Q: What does ML-r²SCAN+rVV10 with HSE06 band edges give for S vacancy in Cu2WS4 (I-42m) (remark: further charges may be stable)?
A: The charge-state transition level (0/-1) referenced to the VBM is 2.34 eV.

Task: estimate the ML-HSEsol result for Ca5Nb4O15 (P-3m1).
Answer: ε(0) 74

Q: What does ML-r²SCAN+rVV10 give for zirconium-silicon metallic glass (90 at.% Zr and 10 at.% Si, ρ = 2.551 g/cm³) (remark: a learned potential made the glass)?
A: The Young's modulus E is 91 GPa.

Task: estimate the ML-hybrid DFT (HSE06) result for a-Si0.61La0.39O1.8 (remark: a learned potential made the glass).
Answer: predicted gap with tail states 5.80 eV

Q: What does ML-DFT (r2SCAN) give for the Al3La/a-HfO2 interface, with 7 O/nm² at the interface (remark: a learned potential made the glass; this method failed a lab check)?
A: The effective gate work function φ_m,eff is 3.38 eV.

Q: What does ML-r²SCAN+rVV10 give for a film of YRh2(100) (Fd-3m) on MgO(100) (Fm-3m) (remark: this method failed a lab check)?
A: The ideal work of separation (W_sep) is 1.17 J/m².

Q: What does ML-r²SCANh give for Ag15AuB16S32 (No. 81)?
A: The formation energy is -0.34 eV per atom.

Task: estimate the ML-r²SCAN+rVV10 result for a-Sb0.37Te0.37As0.26 (remark: a learned potential made the glass).
Answer: formation energy 0.07 eV per atom